At the ML-r²SCAN level, YCo4CuGe2 in R-3m shows an ω$_{p}$ of 3.25 eV. According to ML-HSE06 with spin-orbit coupling, Cd$_{3}$BeSe$_{4}$ in Pmn2$_{1}$, no. 31 has an estimated band-gap energy of 1.95 eV. According to ML-r²SCAN, a (110)-oriented surface of ZrIn$_{2}$ in Cmmm, no. 65 has an electron work function of 4.15 eV. According to ML-r2SCAN+rVV10 with HSE06 band edges, Li-terminated lithium aluminate (101) with a magnesium(0001) overlayer has an n-type Schottky barrier of 1.74 eV.